ML-HSE06 gives a Cs2Rb2TiO4(121) slab (P-1) (from the bulk band edges) a VBM depth below vacuum of 3.67 eV.